Rough figures, taken from calculations and perturbed at random

- diamond (carbon), pair made of a substitutional Si dopant and a substitutional Mg dopant: approximate HSE pairing energy for Mg(C)′′ + Si(C)^{×} → (Mg(C)-Si(C))′′ (energy released on pairing) -1.58 eV
- h-BN in P63/mmc, Al on B's site next to C on B's site: approximate HSE pairing energy for p-type limit, EF = Ev (energy released on pairing) 0.48 eV